dicesium trisulfide (Cs2S3) in #36, S-site F (FS) | ML-HSE (remark: further charges may be stable) | (+/0) thermodynamic transition level above the valence band edge 0.51 eV
CaSc2Si3O10 in #11, Sc-site Hf (HfSc) | ML-r²SCAN with HSE06 band edges (remark: further charges may be stable) | (+/0) thermodynamic transition level above the valence band edge 5.80 eV
bismuth oxyselenide (Bi2O2Se) in #15, H interstitial defect (H_i) | ML-r²SCAN+rVV10 with HSE06 band edges (remark: further charges may be stable) | (+/0) thermodynamic transition level above the valence band edge 1.63 eV
MgTc2O8 in P-3m1, Mg vacancy | ML-r²SCAN with HSE06 band edges (remark: further charges may be stable) | (+/0) thermodynamic transition level above the valence band edge 1.22 eV
AgZn2GaO4 (silver zinc gallium oxide) in #121, Zn-site Al (AlZn) | ML-r²SCAN with HSE06 band edges (remark: further charges may be stable) | (+/0) thermodynamic transition level above the valence band edge 1.59 eV
SrNbBi2SbO9 in #36, vacancy on the Sb sublattice (VSb) | ML-DD-RSH-CAM (remark: further charges may be stable) | (+/0) thermodynamic transition level above the valence band edge 1.41 eV
silver(III) oxide (Ag2O3) in #43, H interstitial defect (H_i) | ML-r²SCAN with HSE06 band edges (remark: further charges may be stable) | (+/0) thermodynamic transition level above the valence band edge 1.65 eV
ordered In1.5Al0.5O3 in #148, In-site Fe (FeIn) | ML-r²SCAN with HSE06 band edges (remark: further charges may be stable) | (+/0) thermodynamic transition level above the valence band edge 1.06 eV
gallium tantalate (GaTaO4) in #13, Ta-site Cu (CuTa) | ML-r²SCAN with HSE06 band edges (remark: further charges may be stable) | (+/0) thermodynamic transition level above the valence band edge 0.97 eV
BaMn2OTe2 in #44, vacancy on the O sublattice (VO) | ML-DD-RSH-CAM (remark: further charges may be stable) | (+/0) thermodynamic transition level above the valence band edge 1.08 eV
TeSO4 in Cc, O vacancy | ML-HSE (remark: further charges may be stable) | (+/0) thermodynamic transition level above the valence band edge 1.89 eV
YNbO4 in I41/a, Zr on Y's site | ML-HSE (remark: further charges may be stable) | (+/0) thermodynamic transition level above the valence band edge 4.48 eV
HfMo2O8 in P-31c, Br on O's site | ML-r²SCAN+rVV10 with HSE06 band edges (remark: further charges may be stable) | (+/0) thermodynamic transition level above the valence band edge 3.59 eV
vanadium pentoxide (V2O5) in #9, H interstitial defect (H_i) | ML-HSE (remark: further charges may be stable) | (+/0) thermodynamic transition level above the valence band edge 2.42 eV
ordered CdTe0.75S0.25 in #25, Cd-site Ti (TiCd) | ML-HSE (remark: further charges may be stable) | (+/0) thermodynamic transition level above the valence band edge 0.99 eV
ordered MgTe0.75S0.25 in #160, Te on the Mg site (TeMg) | ML-r²SCAN+rVV10 with HSE06 band edges (remark: further charges may be stable) | (+/0) thermodynamic transition level above the valence band edge 0.64 eV
In2Ti2Se7 (indium titanium selenide) in #12, Se interstitial (Se_i) | ML-HSE (remark: further charges may be stable) | (+/0) thermodynamic transition level above the valence band edge 0.46 eV
ordered BeGeAs1.5P0.5 in #5, P-site Sc (ScP) | ML-r²SCAN with HSE06 band edges (remark: further charges may be stable) | (+/0) thermodynamic transition level above the valence band edge 0.28 eV
ordered Hg0.5Cd0.5S in #31, Cd-site Gd (GdCd) | ML-DD-RSH-CAM (remark: further charges may be stable; 4f levels left out) | (+/0) thermodynamic transition level above the valence band edge 1.58 eV
copper gallium sulfide (CuGaS2) in #122, Cu-site Ni (NiCu) | ML-r²SCAN with HSE06 band edges (remark: further charges may be stable) | (+/0) thermodynamic transition level above the valence band edge 0.71 eV
ordered Mg0.25Cd0.75Te in #115, Te-site As (AsTe) | ML-HSE (remark: further charges may be stable) | (+/0) thermodynamic transition level above the valence band edge 0.11 eV
ordered Sn0.75Ge0.25O2 in #71, O-site Cl (ClO) | ML-r²SCAN with HSE06 band edges (remark: further charges may be stable) | (+/0) thermodynamic transition level above the valence band edge 2.83 eV
BaAg2O2 (barium silver oxide) in #141, O-site C (CO) | ML-HSE (remark: further charges may be stable) | (+/0) thermodynamic transition level above the valence band edge 1.48 eV
ordered Mg0.5Cd0.5Te in #122, Cd-site In (InCd) | ML-DD-RSH-CAM (remark: further charges may be stable) | (+/0) thermodynamic transition level above the valence band edge 2.48 eV
Sr2BP2Br in #62, P on the Br site (PBr) | ML-r²SCAN with HSE06 band edges (remark: further charges may be stable) | (+/0) thermodynamic transition level above the valence band edge 0.53 eV
Mg5OSe4 in #119, Se on the O site (SeO) | ML-DD-RSH-CAM (remark: further charges may be stable) | (+/0) thermodynamic transition level above the valence band edge 0.63 eV
Dy3CuGeSe7 in #173, Dy-site Hf (HfDy) | ML-HSE (remark: further charges may be stable; 4f levels left out) | (+/0) thermodynamic transition level above the valence band edge 1.78 eV
Sr6Y2Te5Se3S in #13, vacancy on the Te sublattice (VTe) | ML-HSE (remark: further charges may be stable) | (+/0) thermodynamic transition level above the valence band edge 1.99 eV
ordered MgSe0.75S0.25 in #166, Se on the Mg site (SeMg) | ML-r²SCAN+rVV10 with HSE06 band edges (remark: further charges may be stable) | (+/0) thermodynamic transition level above the valence band edge 0.67 eV
Hg2CdZnS4 in I-42m, La on Hg's site | ML-r²SCAN with HSE06 band edges (remark: further charges may be stable) | (+/0) thermodynamic transition level above the valence band edge 1.36 eV
Ba2As2TeO9 in #2, Te interstitial (Te_i) | ML-r²SCAN with HSE06 band edges (remark: further charges may be stable) | (+/0) thermodynamic transition level above the valence band edge 2.48 eV
Sr2V2Fe11O23 (strontium vanadium iron oxide) in #155, O-site N (N_O) | ML-HSE (remark: further charges may be stable) | (+/0) thermodynamic transition level above the valence band edge 0.50 eV